Estimates, from a fitted model

For each compound: ML-estimated bulk modulus B [gigapascals]; ML-estimated θ_D [K]
Be39 Dy3 Ho2 Sc1: 110 730
As2 Mg1: 41 270
orthorhombic Co1 Pr1 S3 [Pnma]: 80 330
cubic Zr2.86N3.87O0.13 [I-43d]: 210 580
Ti2AlC0.37N0.63: 160 730
cubic Sc0.825Cd1.45In0.275Sn0.45O4 [Fd-3m]: 160 400
Sr3Cr2(SiO4)3: 150 610
Pb2 Rh2 Sm1: 100 180